KCaUBr6 (space group P-31c)
functional: ML-r²SCAN+U
hole effective mass: 41 m₀

AcNiPuO6 (space group P312)
functional: ML-r²SCAN+U
hole effective mass: 5.1 m₀

lanthanum orthoarsenate (space group I4_1/amd)
functional: an ML model of a calculation of effective masses (r²SCAN on HSE06's structure, without spin-orbit coupling)
mean hole effective mass m_h*: 3.21 m₀

Y2GaN3 (space group C2/c)
functional: ML-HSE06 with spin-orbit coupling where it matters, averaged at 300 K, over all directions
average hole effective mass (HSE06): 0.88 m₀

K2Na4Te3S6 (space group Cmc21)
functional: ML-r²SCAN+rVV10
hole effective mass: 1.44 m₀

Si32H22F2N2O4Pd (space group P-1)
functional: ML-r²SCAN+rVV10
hole effective mass: 2.50 m₀

AgBr11 (space group P-1)
functional: ML-r²SCAN+rVV10
hole effective mass: 2.24 m₀

Mg4Mn9O13 (space group R3m)
functional: ML-r²SCAN+U
hole effective mass: 3.8 m₀

RbBa3GaSiS7 (space group I4/mcm)
functional: ML-r²SCAN+rVV10
hole effective mass: 1.68 m₀

PbZnTh2O6 (space group R3)
functional: ML-r²SCAN+U
hole effective mass: 1.75 m₀

BaMg3SiAs3N (space group P1)
functional: ML-r²SCAN
hole effective mass: 0.74 m₀

LiPr4IrO8 (space group Cmmm)
functional: ML-r²SCAN
hole effective mass: 4.9 m₀

GdHCl2 (space group P6_3/mmc)
functional: ML-r²SCAN+rVV10
hole effective mass: 2.14 m₀

YAg3Sc2S6 (space group C2/m)
functional: ML-r²SCAN
hole effective mass: 0.64 m₀

Sr3MgRe2N6 (space group P-3m1)
functional: ML-r²SCAN
hole effective mass: 1.34 m₀

K2PuPd3F12 (space group Immm)
functional: ML-r²SCAN+U+rVV10
hole effective mass: 3.3 m₀